formula  theory  remark  Young's modulus [GPa]
amorphous In75Al14Ge11 oxide  ML-r²SCAN+rVV10  a learned potential made the glass  108
glassy SiO2–P2O5–CaO (71.6 mol% SiO2, 13.6 mol% P2O5, 14.8 mol% CaO)  ML-r²SCAN+rVV10  a learned potential made the glass  58
glassy Ta2O5–GeO2–Ga2O3 (68.1 mol% Ta2O5, 23 mol% GeO2, 8.8 mol% Ga2O3)  ML-r²SCAN+rVV10  a learned potential made the glass  87
glassy HfO2–TiO2–Al2O3 (50 mol% HfO2, 36.4 mol% TiO2, 13.6 mol% Al2O3)  ML-r²SCAN+rVV10  a learned potential made the glass  143
amorphous La40Ga31W18Si11 oxide  ML-r²SCAN+rVV10  a learned potential made the glass  70
melt-quenched amorphous Co70Fe14Ni10Si6 (at.%)  ML-DFT (r2SCAN)  a learned potential made the glass; the modulus is about 15% above a fully relaxed glass's  156
glassy Ge10Te54Se36 (at.%)  ML-r²SCAN+rVV10  a learned potential made the glass  17.1
amorphous Hf63Sc26Sn11 oxide  ML-r²SCAN+rVV10  a learned potential made the glass  144
amorphous Ge36S4Se60  ML-r²SCAN+rVV10  a learned potential made the glass  18.7
amorphous Si88H12 at 1.372 g/cm³  ML-r²SCAN+rVV10  a learned potential made the glass  44.3
amorphous B54O46 oxynitride with 33% N  ML-r²SCAN+rVV10  a learned potential made the glass  50.7
glassy In2O3–Al2O3–SnO2 (31.5 mol% In2O3, 26 mol% Al2O3, 42.5 mol% SnO2)  ML-r²SCAN+rVV10  a learned potential made the glass  125
glassy B2O3–CaO–Y2O3 (37.9 mol% B2O3, 57.1 mol% CaO, 5 mol% Y2O3)  ML-r²SCAN+rVV10  a learned potential made the glass  68
glassy Te13Se87 (at.%)  ML-r²SCAN+rVV10  a learned potential made the glass  12.7
glassy ZrO2–Nb2O5 (99 mol% ZrO2, 1 mol% Nb2O5)  ML-r²SCAN+rVV10  a learned potential made the glass  140
melt-quenched amorphous W59Ta8Mo3B30 (at.%)  ML-DFT (r2SCAN)  a learned potential made the glass; the modulus is about 15% above a fully relaxed glass's  281
amorphous Zn55Ga29Sn9Al7 oxide  ML-r²SCAN+rVV10  a learned potential made the glass  104
amorphous Ta62N38  ML-DFT (r2SCAN)  a learned potential made the glass; the modulus is about 15% above a fully relaxed glass's  236
glassy Nb23Si38Te39 (at.%)  ML-r²SCAN+rVV10  a learned potential made the glass  43.5
melt-quenched amorphous Hf66Ta5B29 (at.%)  ML-DFT (r2SCAN)  a learned potential made the glass; the modulus is about 15% above a fully relaxed glass's  138
amorphous B74Ni26 oxynitride with 29% N  ML-r²SCAN+rVV10  a learned potential made the glass  72
glassy Ta2O5–SiO2–HfO2 (36.1 mol% Ta2O5, 53.1 mol% SiO2, 10.9 mol% HfO2)  ML-r²SCAN+rVV10  a learned potential made the glass  78
glassy As35Se48S17 (at.%)  ML-r²SCAN+rVV10  a learned potential made the glass  14.2
amorphous B49Si18H17C16 at 2.381 g/cm³  ML-r²SCAN+rVV10  a learned potential made the glass  217